| Formula | Space group | Case | Method | Remark | Transition level above valence band (+1/0) [eV] |
|---|---|---|---|---|---|
| ordered In$_{0.25}$Ga$_{0.75}$P | P$\bar{4}$3m | silicon substituting for gallium (Si$_{Ga}$) | ML-HSE | further charges may be stable | 2.1 |
| C14H16S4 | P-1 | Mn on H's site | ML-r²SCAN with HSE06 band edges | further charges may be stable | 1.0 |
| calcium metaantimonate | C2/m | oxygen-site vacancy (V$_{O}$) | ML-HSE | further charges may be stable | 2.5 |
| PtN2 | Pa-3 | C on N's site | ML-r²SCAN with HSE06 band edges | further charges may be stable | 0.1 |
| Cs$_2$Te$_3$ (cesium telluride) | Cmc2$_1$ | chlorine substituting for tellurium (Cl$_{Te}$) | ML-HSE | further charges may be stable | 0.6 |
| Si3BN5 | R-3 | Bi on Si's site | ML-r²SCAN with HSE06 band edges | further charges may be stable | 1.6 |
| ordered Mg$_{0.5}$Zn$_{0.5}$Se | Cm | aluminum substituting for zinc (Al$_{Zn}$) | ML-HSE | further charges may be stable | 3.0 |
| IrSbSe | Pbca | F on Se's site | ML-r²SCAN with HSE06 band edges | further charges may be stable | 1.2 |
| niobium trisulphide | P2$_1$/c | magnesium substituting for sulfur (Mg$_{S}$) | ML-HSE | further charges may be stable | 0.6 |
| RbAg$_2$F$_3$ (rubidium silver fluoride) | Pmmn | lanthanum substituting for silver (La$_{Ag}$) | ML-r²SCAN+rVV10 with HSE06 band edges | further charges may be stable | 2.2 |
| Cu$_2$HgSe$_4$Si | Pmn2$_1$ | chlorine substituting for selenium (Cl$_{Se}$) | ML-HSE | further charges may be stable | 1.0 |
| zircon-type terbium(III) phosphate | - | nitrogen substituting for oxygen (N$_{O}$) | ML-HSE | further charges may be stable; 4f levels left out | 1.3 |
| cadmium(II) telluride | P6$_3$mc | tellurium antisite on the cadmium site (Te$_{Cd}$) | ML-HSE | further charges may be stable | 0.4 |
| NiAu2F8 | P21/c | F vacancy | ML-r²SCAN with HSE06 band edges | further charges may be stable | 1.2 |
| WMoSe4 | P-6m2 | Ni on W's site | ML-r²SCAN+rVV10 with HSE06 band edges | further charges may be stable | 0.2 |
| KSb (potassium antimonide) | P2$_1$/c | tin substituting for antimony (Sn$_{Sb}$) | ML-r²SCAN+rVV10 with HSE06 band edges | further charges may be stable | 0.1 |
| BaBe$_2$Sb$_2$ (barium beryllium antimonide) | P$\bar{3}$m1 | tellurium substituting for antimony (Te$_{Sb}$) | ML-r²SCAN+rVV10 with HSE06 band edges | further charges may be stable | 0.6 |
| Ba$_2$Ga$_6$O$_{11}$ (barium gallium oxide) | Pnnm | cobalt substituting for gallium (Co$_{Ga}$) | ML-r²SCAN with HSE06 band edges | further charges may be stable | 1.4 |
| AgCuHgSiSe4 | I-4 | Nb on Si's site | ML-r²SCAN with HSE06 band edges | further charges may be stable | 0.8 |
| magnesium silicon diphosphide | Pna2$_1$ | aluminum substituting for magnesium (Al$_{Mg}$) | ML-r²SCAN+rVV10 with HSE06 band edges | further charges may be stable | 2.4 |
| Ba$_2$CaIn$_2$As$_4$ (barium calcium indium arsenide) | C2/m | indium antisite on the calcium site (In$_{Ca}$) | ML-HSE | further charges may be stable | 0.7 |
| CuZn$_3$AlTe$_5$ (copper zinc aluminum telluride) | P1 | zinc antisite on the copper site (Zn$_{Cu}$) | ML-HSE | further charges may be stable | 2.0 |
| Mg$_3$Sc$_2$Ir$_2$O$_{11}$ (magnesium scandium iridium oxide) | R$\bar{3}$m | interstitial magnesium (Mg$_{i}$) | ML-HSE | further charges may be stable | 1.3 |
| Sr$_3$As$_4$ (strontium arsenide) | Fdd2 | selenium substituting for arsenic (Se$_{As}$) | ML-r²SCAN+rVV10 with HSE06 band edges | further charges may be stable | 0.5 |
| CaSc$_2$TiO$_6$ (calcium scandium titanium oxide) | R3 | manganese substituting for scandium (Mn$_{Sc}$) | ML-r²SCAN with HSE06 band edges | further charges may be stable | 2.8 |
| ordered CdTe$_{0.25}$Se$_{0.75}$ | R3m | holmium substituting for cadmium (Ho$_{Cd}$) | ML-HSE | further charges may be stable; 4f levels left out | 0.9 |
| AgIn2PS2 | I-4m2 | Ag vacancy | ML-DD-RSH-CAM | further charges may be stable | 0.0 |
| Sr2GaAlSe5 | Cmc21 | La on Sr's site | ML-r²SCAN+rVV10 with HSE06 band edges | further charges may be stable | 2.3 |
| strontium titanium trioxide | Pm$\bar{3}$m | oxygen-site vacancy (V$_{O}$) | ML-HSE | further charges may be stable | 3.4 |
| B5O2NS4 | C2/m | Si on B's site | ML-HSE | further charges may be stable | 2.1 |
| ordered Mg$_{0.5}$Cd$_{0.5}$O | Cm | nitrogen substituting for oxygen (N$_{O}$) | ML-HSE | further charges may be stable | 0.7 |
| ordered Hf$_{0.5}$Zr$_{0.5}$O$_2$ | P2$_1$ | oxygen-site vacancy (V$_{O}$) | ML-r²SCAN with HSE06 band edges | further charges may be stable | 4.0 |